Surrogate-model predictions

| Crystal | Functional | Remark | Work of separation [J/m²] |
|---|---|---|---|
| SmSI(0001) [R-3m] with a Tc(0001) [P63/mmc] overlayer | ML-estimated r2SCAN+rVV10 | this method failed a lab check: work of separation | 0.6 |